| Formula | Space group | Case | Method | Remark | Result |
|---|---|---|---|---|---|
| hexagonal Bi2CoFe3 | P63/mmc, #194 | - | ML-r2SCAN meta-GGA | - | unscreened plasma energy of the conduction electrons 3.9 eV |
| triclinic As4Ni5O16 | P-1, #2 | - | ML-r2SCAN+U | - | estimated bandgap volume deformation potential α_V -0.4 eV |
| tetragonal BiCoRh2Si2Zr2 | P-4m2, #115 | - | ML-r2SCAN meta-GGA | - | elastic modulus c11 226 GPa |
| MoAlB4 | Immm | - | ML-r2SCAN meta-GGA | - | ν 0.22 |
| BiGaRhTe3 | P2/m | - | ML-r2SCAN+rVV10 | - | elastic modulus c33 64 GPa |
| monoclinic F7GeSc | P21/m, #11 | - | ML-r2SCAN meta-GGA | - | electronic polarisability 8 Å³ per formula unit |
| tetragonal Bi8Mg3Sr4 | I-42m, #121 | - | ML-r2SCAN+rVV10 | - | reflectance at the dip minimum 21 % |
| monoclinic K2O12PbPu3 | C2/m, #12 | - | ML-r2SCAN meta-GGA | - | energy offset ΔE to the next same-spin valence band 0.35 eV |
| PO(AsO4) | Pna21 | - | ML-r2SCAN+SOC | - | valence-band spin splitting Δ_v 0.0 meV |
| monoclinic Be2Ge3O8 | C2/m, #12 | substitutional N impurity at the O site (N_O), optimal growth conditions for forming the defect | ML-r2SCAN with HSE06 band edges | further charges may be stable | defect formation energy of the 0 charge state for E_F at the valence band edge 2.8 eV |
| GdTaO4(001) [P2/c] on Cu2CdSiTe4(110) [I-42m] | - | - | ML-r2SCAN+rVV10 | - | dipole-induced potential shift at the interface -0.3 eV |
| BaMgGa | P4/nmm | - | ML-r2SCAN meta-GGA | - | elastic modulus c12 12 GPa |
| tetragonal InPd5Zn4 | P4/mmm, #123 | - | ML-r2SCAN meta-GGA | - | reflectance at the dip minimum 37 % |
| orthorhombic Ag3PtTe | Imma, #74 | - | ML-r2SCAN meta-GGA | - | interband part of Im ε(ω) at a photon energy of 1 eV 17 |
| orthorhombic HgSe3Zr | Pnma, #62 | at 300 kelvin | ML-r2SCAN+rVV10 | - | frequency below which phonons contribute 50% of κ_L 25 cm-1 |
| orthorhombic Ca3Ni2O7 | Cmc21, #36 | - | ML-r2SCAN+U shifted to the HSE06 gap | - | long-wavelength index of refraction 3.2 |